A fitted model's guesses for known or invented materials (not calculations)

With ML-DFT-r2SCAN, we obtain for Sr6In3Ru3SN2 (space group C222_1, #20) a room-temperature resistivity of 55 μΩ cm.
With ML-DFT-r2SCAN, we obtain for amorphous Mo–Hf–Ni–Co (37 at.% Mo, 31 at.% Hf, 24 at.% Ni and 8 at.% Co) (remark: a learned potential made the glass) a volumetric mass density of 11.64 g/cc.
With ML-r2SCAN+rVV10, we obtain for a Rh (111) coating on FeB-structured TiB (210) (remark: this method failed a lab check) a work of separation (WoS) of 5.18 J m-2.
Calculations on RuS2 (space group Pa-3) with ML-DFT-r2SCAN yield a r2SCAN-calculated ε_inf of 14.1.